Machine-learning estimates, not calculations

Crystal; Theory; Remark; Result
SrMg(111) [Pm-3m]/YIr2(111) [Fd-3m] interface; ML-estimated r2SCAN+rVV10; -; work of separation per unit area 2.94 J/m2
P213 PdGa(111) on R-3m SrNiF6(11-20); ML-estimated r2SCAN+rVV10; this method failed a lab check: work of separation; work of separation per unit area 2.22 J/m2
Cu3VS4(100) [P-43m]/KPrO2(10-14) [R-3m] interface; ML-estimated r2SCAN+rVV10; -; work of separation per unit area 1.08 J/m2
P63/mmc Cr2AlC(10-10) on I-42d CuInS2(101); ML-estimated r2SCAN+rVV10; this method failed a lab check: work of separation; work of separation per unit area 1.42 J/m2
FePt(101) [P4/mmm]/MgAu(111) [Pm-3m] interface; ML-estimated r2SCAN+rVV10; -; work of separation per unit area 2.56 J/m2
GaPO4(0001) [P3_121]/MoS2(0001) [R3m] interface; ML-estimated r2SCAN+rVV10; -; work of separation per unit area 0.24 J/m2
CuI(10-10) [P6_3mc]/Bi2Se3(0001) [R-3m] interface; ML-estimated r2SCAN+rVV10; -; work of separation per unit area 0.33 J/m2
Cr(110) on top of Al2SiO5(001); ML-estimated r2SCAN+rVV10; this method failed a lab check: a work of adhesion's change between two substrates; interface separation energy 1.56 J/m2
Sc(0001) on top of B-ended TaB2(0001); ML-estimated r2SCAN+rVV10; this method has passed no lab check, and failed one on pairs that react; interface separation energy 5.28 J/m2
MoGe2(100) [Pnma]/ZrTe(10-10) [P-6m2] interface; ML-estimated r2SCAN+rVV10; -; work of separation per unit area 0.68 J/m2
TaN(10-10) [P-6m2]/Fe3O4(110) [Fd-3m] interface; ML-estimated r2SCAN+rVV10; -; work of separation per unit area 1.66 J/m2
YB4(001) [P4/mbm]/Cr3Si(100) [Pm-3n] interface; ML-estimated r2SCAN+rVV10; -; work of separation per unit area 3.98 J/m2
TiGe2(001) [Fddd]/Ni3P(110) [I-4] interface; ML-estimated r2SCAN+rVV10; -; work of separation per unit area 2.73 J/m2
Tl(0001) on top of ZnF2(100); ML-estimated r2SCAN+rVV10; this method has passed no lab check, and failed one on pairs that react; interface separation energy 0.42 J/m2
SrAgP(10-10) [P6_3/mmc]/CaMg2As2(10-11) [P-3m1] interface; ML-estimated r2SCAN+rVV10; -; work of separation per unit area 0.88 J/m2
I4/mcm Zr2Ni(101) on F-43m TaRuSb(110); ML-estimated r2SCAN+rVV10; this method failed a lab check: work of separation; work of separation per unit area 3.54 J/m2
CdS(11-20) [P6_3mc]/MgTe2(100) [Pa-3] interface; ML-estimated r2SCAN+rVV10; -; work of separation per unit area 0.91 J/m2
PtSn(10-10) [P6_3/mmc]/Cu3Sn(001) [Pmmn] interface; ML-estimated r2SCAN+rVV10; -; work of separation per unit area 2.25 J/m2
W2C(101) [Pbcn]/Ta(110) [Im-3m] interface; ML-estimated r2SCAN+rVV10; -; work of separation per unit area 5.27 J/m2
Ca(001) on top of IrSi(011); ML-estimated r2SCAN+rVV10; this method has passed no lab check, and failed one on pairs that react; interface separation energy 2.56 J/m2
I4/mmm In(101) on I4/mmm MoSi2(001); ML-estimated r2SCAN+rVV10; -; work of separation per unit area 1.54 J/m2
TiSi(110) [Pnma]/Ba3SiO5(112) [I4/mcm] interface; ML-estimated r2SCAN+rVV10; this method failed a lab check: work of separation; work of separation per unit area 1.16 J/m2
P4mm BaTiO3(100) on Pm-3m CsAu(110); ML-estimated r2SCAN+rVV10; -; work of separation per unit area 0.78 J/m2
PdSe2(001) [Pbca]/Ba2ZnN2(001) [I4/mmm] interface; ML-estimated r2SCAN+rVV10; -; work of separation per unit area 1 J/m2